# ML estimates for materials that may not exist

an a-Y$_{0.6}$Ge$_{0.4}$O$_{1.7}$ gate dielectric on InGaAs$_2$ was studied in ML-r²SCAN with hybrid band edges (remark: a learned potential made the glass; this method failed a lab check), where its conduction-band offset ΔE$_c$ (Y$_{0.6}$Ge$_{0.4}$O$_{1.7}$ relative to InGaAs$_2$) equals 2.35 eV. Within ML-r²SCAN with hybrid band edges, an a-SrO gate dielectric on WS$_2$ monolayer (remark: a learned potential made the glass; this method failed a lab check) is found to have a conduction-band offset ΔE$_c$ (SrO relative to WS$_2$) of 2.51 eV. Within ML-r²SCAN with hybrid band edges, an a-Ga$_{0.7}$Ta$_{0.3}$O$_{1.8}$ gate dielectric on 4H-SiC (remark: a learned potential made the glass; this method failed a lab check) is found to have a conduction-band offset ΔE$_c$ (Ga$_{0.7}$Ta$_{0.3}$O$_{1.8}$ relative to 4H-SiC) of 0.05 eV. Within ML-r²SCAN with hybrid band edges, an a-InO$_{1.29}$N$_{0.14}$ gate dielectric on GaN (remark: a learned potential made the glass; this method failed a lab check) is found to have a conduction-band offset ΔE$_c$ (In$_1$O$_{1.29}$N$_{0.14}$ relative to GaN) of -1.65 eV. Within ML-r²SCAN with hybrid band edges, an a-Ga$_{0.8}$Nb$_{0.2}$O$_{1.7}$ gate dielectric on InP (remark: a learned potential made the glass; this method failed a lab check) is found to have a conduction-band offset ΔE$_c$ (Ga$_{0.8}$Nb$_{0.2}$O$_{1.7}$ relative to InP) of 1.30 eV. an a-Ba$_{0.9}$Ga$_{0.1}$O$_{1.05}$ gate dielectric on 4H-SiC was studied in ML-r²SCAN with hybrid band edges (remark: a learned potential made the glass; this method failed a lab check), where its conduction-band offset ΔE$_c$ (Ba$_{0.9}$Ga$_{0.1}$O$_{1.05}$ relative to 4H-SiC) equals -0.37 eV. Within ML-r²SCAN with hybrid band edges, amorphous Zr0.6Ga0.4O1.8 on GaN (remark: a learned potential made the glass; this method failed a lab check) is found to have a conduction-band offset ΔE$_c$ (Zr$_{0.6}$Ga$_{0.4}$O$_{1.8}$ relative to GaN) of 1.40 eV. an a-Si$_{0.8}$Ca$_{0.2}$O$_{1.8}$ gate dielectric on GaN was studied in ML-r²SCAN with hybrid band edges (remark: a learned potential made the glass; this method failed a lab check), where its conduction-band offset ΔE$_c$ (Si$_{0.8}$Ca$_{0.2}$O$_{1.8}$ relative to GaN) equals 3.57 eV. Within ML-r²SCAN with hybrid band edges, an a-Al$_2$Si$_2$O$_7$ gate dielectric on WSe$_2$ monolayer (remark: a learned potential made the glass; this method failed a lab check) is found to have a conduction-band offset ΔE$_c$ (Al$_2$Si$_2$O$_7$ relative to WSe$_2$) of 1.73 eV. an a-Ga$_2$Ca$_2$O$_5$ gate dielectric on GaN was studied in ML-r²SCAN with hybrid band edges (remark: a learned potential made the glass; this method failed a lab check), where its conduction-band offset ΔE$_c$ (Ga$_2$Ca$_2$O$_5$ relative to GaN) equals 0.91 eV. Within ML-r²SCAN with hybrid band edges, an a-BO$_{0.33}$N$_{0.78}$ gate dielectric on GaN (remark: a learned potential made the glass; this method failed a lab check) is found to have a conduction-band offset ΔE$_c$ (B$_1$O$_{0.33}$N$_{0.78}$ relative to GaN) of 3.47 eV. an a-Ca$_{0.9}$P$_{0.1}$O$_{1.15}$ gate dielectric on Si was studied in ML-r²SCAN with hybrid band edges (remark: a learned potential made the glass; this method failed a lab check), where its conduction-band offset ΔE$_c$ (Ca$_{0.9}$P$_{0.1}$O$_{1.15}$ relative to Si) equals 1.44 eV. an a-Al$_{0.9}$B$_{0.1}$O$_{0.91}$N$_{0.39}$ gate dielectric on 4H-SiC was studied in ML-r²SCAN with hybrid band edges (remark: a learned potential made the glass; this method failed a lab check), where its conduction-band offset ΔE$_c$ (Al$_{0.9}$B$_{0.1}$O$_{0.91}$N$_{0.39}$ relative to 4H-SiC) equals 0.81 eV. Within ML-r²SCAN with hybrid band edges, amorphous Mg0.8Al0.2O1.1 on GaSb (remark: a learned potential made the glass; this method failed a lab check) is found to have a conduction-band offset ΔE$_c$ (Mg$_{0.8}$Al$_{0.2}$O$_{1.1}$ relative to GaSb) of 1.99 eV. Within ML-r²SCAN with hybrid band edges, amorphous Ta0.7In0.3O2.2 on 4H-SiC (remark: a learned potential made the glass; this method failed a lab check) is found to have a conduction-band offset ΔE$_c$ (Ta$_{0.7}$In$_{0.3}$O$_{2.2}$ relative to 4H-SiC) of 0.05 eV. an a-Si$_{0.8}$Ti$_{0.2}$O$_2$ gate dielectric on Si was studied in ML-r²SCAN with hybrid band edges (remark: a learned potential made the glass; this method failed a lab check), where its conduction-band offset ΔE$_c$ (Si$_{0.8}$Ti$_{0.2}$O$_2$ relative to Si) equals 1.71 eV.